Surrogate-model predictions

Q: What does ML-predicted HSE06 give for Be on Hf's site next to Zr on Hf's site in o-HfO2 (Pca21)?
A: The binding energy in the neutral charge state is 0.19 eV.

Task: estimate the estimated HSE06 hybrid DFT result for Mo on Zr's site next to interstitial vanadium (V, which isn't a vacancy) in monoclinic ZrO2 (P21/c) (remark: shallow levels aren't counted).
Answer: ε(4+/3+) − E_v 2.2 eV

Q: What does ML-estimated HSE06 give for S on the C sublattice with Sn on the Si sublattice as its nearest neighbour in 3C-SiC?
A: The binding energy of the pair in charge state +2 is -0.2 eV.

Q: What does ML-estimated HSE06 give for the Ca_Ti-Y_Ti complex in anatase TiO2?
A: The Fermi-level-dependent binding energy at mid-gap is -0.23 eV.

Q: What does ML-estimated HSE06 give for a nearest-neighbor pair of interstitial Cu and Al in place of one W atom in 2H-WSe2 (P63/mmc)?
A: The defect-pair binding energy for Al_W(-2) + Cu_i(+1) → Al_W–Cu_i(-1) is 1.06 eV.

Task: estimate the ML-predicted HSE06 result for iron on the aluminum site paired with lithium on the aluminum site in wurtzite AlN (remark: shallow levels aren't counted).
Answer: +1/0 charge-state transition energy above the VBM 0.5 eV

Task: estimate the ML-HSE06 result for Al on the Hf sublattice as a nearest neighbour of Sr substituting for Hf in HfZrO4 (Pc) (an ordered alloy).
Answer: fixed-charge binding energy (q = 0) 1.42 eV

Task: estimate the ML-DFT-HSE06 result for substitutional Te on the O site complexed with an interstitial vanadium atom in alpha-SnO (P4/nmm) (remark: shallow levels aren't counted).
Answer: triple donor level (+3/+2) above Ev 0.4 eV

Task: estimate the ML-estimated HSE06 result for an extra Na atom between lattice sites paired with the Y-on-Sr substitution at nearest-neighbour distance in tetragonal SrTiO3.
Answer: binding energy (positive if they attract) (Fermi level at the host's own trapped hole's level) -0.1 eV

Task: estimate the ML-predicted HSE06 result for Ge substituting for Si paired with an interstitial Be atom at nearest-neighbour distance in silicon.
Answer: binding energy (attraction positive) for Ge_Si(0) + Be_i(+2) → Ge_Si–Be_i(+2) -0.04 eV

Q: What does ML-r2SCAN give for the +3 state of interstitial La in bulk hexagonal BN?
A: The migration energy is 0.92 eV.

Task: estimate the estimated HSE06 result for mobile interstitial Be in charge state 0 in zinc-blende ZnSe.
Answer: rate-limiting migration barrier 0.77 eV

Q: What does surrogate HSE06 give for Ga at a Si site paired with Nb replacing a Si atom in alpha-quartz SiO2 (P3221)?
A: The binding energy in the neutral charge state is 4.38 eV.

Task: estimate the ML-estimated HSE06 result for a complex of Lu at a Ga site and interstitial Be in wurtzite GaN (P63mc).
Answer: binding energy (positive if they attract) (Lu_Ga(0) + Be_i(+2) → Lu_Ga–Be_i(+2)) 0.36 eV

Q: What does estimated HSE06 give for the 1NN complex of an extra Zn atom between lattice sites with an extra Zn atom between lattice sites in wurtzite ZnO (remark: shallow levels aren't counted)?
A: The (+4/+2) level measured from the valence band maximum is 1.99 eV.

Task: estimate the ML-predicted HSE06 result for Ag on Ge's site next to Sn on Ge's site in germanium.
Answer: neutral-state association energy 0.17 eV